Estimates for ideal, clean interfaces

## P63/mmc ZrNi3(0001) on Cmcm Pd3S(110)
ML-predicted r2SCAN+rVV10 results
interfacial work of separation: 3.4 J/m2

## Immm Nb3B4(001) on I4/mcm BaTe2(101)
ML-predicted r2SCAN+rVV10 results
remark: this method failed a lab check: work of separation
interfacial work of separation: 2.5 J/m2

## P6/mmm AlB2(0001) on Fm-3m Ir(110)
ML-predicted r2SCAN+rVV10 results
interfacial work of separation: 5.9 J/m2

## cubic PbS (111) covered by hexagonal NiSb (10-11)
ML-predicted r2SCAN+rVV10 results
remark: this method failed a lab check: work of separation
interfacial work of separation: 0.9 J/m2

## Ag (001) deposited on CaF2 (110)
ML-predicted r2SCAN+rVV10 results
remark: this method failed a lab check: a work of adhesion's change between two substrates
interfacial work of separation: 0.5 J/m2

## zircon-type HfSiO4 (110) covered by tetragonal MgH2 (100)
ML-predicted r2SCAN+rVV10 results
interfacial work of separation: 2 J/m2

## trigonal MgO2H2 (0001) covered by SnSe (100) [Pnma]
ML-predicted r2SCAN+rVV10 results
interfacial work of separation: 0.3 J/m2

## Ir (001) deposited on CoSi (110)
ML-predicted r2SCAN+rVV10 results
remark: this method has passed no lab check, and failed one on pairs that react
interfacial work of separation: 4.5 J/m2

## orthorhombic LaGaO3 (100) covered by orthorhombic ZnAs (010)
ML-predicted r2SCAN+rVV10 results
interfacial work of separation: 1.1 J/m2

## Im-3m Fe(111) on R-3m MoB2(01-12)
ML-predicted r2SCAN+rVV10 results
interfacial work of separation: 4 J/m2

## tetragonal CuInSe2 (101) covered by orthorhombic Cu3Ge (100)
ML-predicted r2SCAN+rVV10 results
remark: this method failed a lab check: work of separation
interfacial work of separation: 1.1 J/m2

## Pmmn Cu3Sn(021) on Pna21 BiInO3(100)
ML-predicted r2SCAN+rVV10 results
remark: this method failed a lab check: work of separation
interfacial work of separation: 1.1 J/m2

## cubic Ir (100) covered by MAX-phase Ti2GaN (10-10)
ML-predicted r2SCAN+rVV10 results
interfacial work of separation: 3.7 J/m2

## I4/mcm V5Si3(100) on P4/mmm BaNb4O6(001)
ML-predicted r2SCAN+rVV10 results
interfacial work of separation: 2.4 J/m2

## cubic V3Sn (111) covered by ζ-Fe2N-type W2C (101)
ML-predicted r2SCAN+rVV10 results
interfacial work of separation: 5.6 J/m2

## I4/mcm CoSn2(110) on P63mc Ru7B3(11-20)
ML-predicted r2SCAN+rVV10 results
interfacial work of separation: 3.4 J/m2

## Ti (0001) deposited on B-ended MoB2 (0001)
ML-predicted r2SCAN+rVV10 results
remark: this method has passed no lab check, and failed one on pairs that react
interfacial work of separation: 7.6 J/m2

## tetragonal Cr5B3 (101) covered by rhombohedral SrSn2As2 (0001)
ML-predicted r2SCAN+rVV10 results
interfacial work of separation: 1.7 J/m2

## monoclinic Ga2Se3 (010) covered by cubic BP (110)
ML-predicted r2SCAN+rVV10 results
interfacial work of separation: 0.9 J/m2

## P4/mbm Hf3Si2(100) on Pm-3n V3Sb(100)
ML-predicted r2SCAN+rVV10 results
interfacial work of separation: 3.8 J/m2

## trigonal Ta2C (01-11) covered by orthorhombic V6Si5 (010)
ML-predicted r2SCAN+rVV10 results
interfacial work of separation: 4.2 J/m2

## P42/mnm MgF2(100) on P-3m1 TiS2(0001)
ML-predicted r2SCAN+rVV10 results
interfacial work of separation: 0.2 J/m2

## tetragonal BaTiO3 (100) covered by rhombohedral LiPb (10-11)
ML-predicted r2SCAN+rVV10 results
remark: this method failed a lab check: work of separation
interfacial work of separation: 1.6 J/m2

## orthorhombic AlInN2 (010) [wurtzite (10-10)] covered by hexagonal Pm (0001)
ML-predicted r2SCAN+rVV10 results
remark: this method failed a lab check: work of separation
interfacial work of separation: 2.9 J/m2